Estimates, from a fitted model

For each compound: ML-estimated bandgap [eV]; ML-estimated highest phonon frequency [cm⁻¹]; ML-estimated thermal conductivity λ [W/(cm K)]; ML-estimated high-frequency dielectric constant; ML-estimated mean atomic volume [Å³]
Ba$_{0.05}$Sr$_{0.95}$ZnSO 3.5, 600, 0.0218, 4.3, 19.0
Na$_{3}$BiSe$_{3}$ 1.5, 200, 0.0067, 6.3, 26
Sn0.28S0.48Ba0.52Se0.72 2.1, 340, 0.0092, 5.3, 31
Li$_{2}$MgTi$_{3}$GeS$_{10}$ 1.2, 450, 0.0109, 8, 19.2
orthorhombic AsF$_{3}$ (P2$_{1}$2$_{1}$2$_{1}$, no. 19) 6.3, 690, 0.0128, 2.3, 16.5
Tm$_{2}$Ti$_{1.82}$Sn$_{0.18}$O$_{7}$ 3.6, 790, 0.0188, 4.9, 11.6
CaGeCS$_{5}$ 3.2, 1000, 0.0137, 5.0, 22
GaCuO$_{4}$ 1.9, 810, 0.075, 5.5, 11.2
Tm$_{1.8}$Sm$_{7.2}$S$_{6}$O$_{7.5}$ 3.0, 510, 0.0261, 5.2, 18.1
CaAg3CrS4 1.2, 390, 0.00439, 7.3, 20
SrGeN2 3.4, 830, 0.068, 4.9, 14.7
Ca$_{3}$Mg$_{0.1}$Cu$_{1.9}$Cl$_{2}$O$_{4}$ 1.5, 620, 0.0392, 4.9, 14.5
CoO$_{0.93}$F$_{0.07}$ 3.1, 460, 0.082, 4.8, 9.8
NaTa$_{3}$(SiO$_{6}$)$_{2}$ 4.5, 1200, 0.0245, 3.6, 12.8
Li$_{2}$CoO$_{2}$ 2.6, 710, 0.0485, 3.5, 9.5
KScZrS$_{4}$ 2.0, 400, 0.0207, 5.8, 24